Output of a DFT surrogate:

We ran ML-r2SCAN+rVV10 on amorphous silicon-boron-carbon-nitrogen (38 at.% Si, 18 at.% B, 15 at.% C and 29 at.% N, mass density 2.261 g cm⁻³) (remark: a learned potential made the glass) and found that its formation energy relative to the pure elements is -0.32 eV/atom.

When the (101) surface of HfO2 (hafnium oxide) (I41/amd) is calculated with ML-r2SCAN, the r²SCAN adsorption energy of CO is -0.34 eV.